These calculated values have been blurred a little, so none is exact

According to approximate HSE06, Lu on Hf's site next to a vacancy of O in monoclinic HfO2 in P21/c has a binding energy E_b ((Lu_Hf–V_O)^0 from Lu_Hf^- + V_O^+, isolated defects minus complex) of 0.54 eV.

At the approximate HSE06 level, Nb on W's site next to P on Se's site in 2H-WSe2 in P63/mmc shows a binding energy E_b ((Nb_W–P_Se)^0 from Nb_W^- + P_Se^0 + h⁺, isolated defects minus complex) of -0.13 eV.

At the approximate HSE06 level, As on Si's site next to Ga on Si's site in diamond cubic Si in Fd-3m shows a binding energy E_b ((As_Si–Ga_Si)^0 from As_Si^+ + Ga_Si^-, isolated defects minus complex) of 0.76 eV.

At the approximate HSE06 level, B on Ga's site next to Ca on Ga's site in wurtzite GaN in P63mc shows a binding energy E_b ((B_Ga–Ca_Ga)^- from B_Ga^0 + Ca_Ga^-, isolated defects minus complex) of 0.74 eV.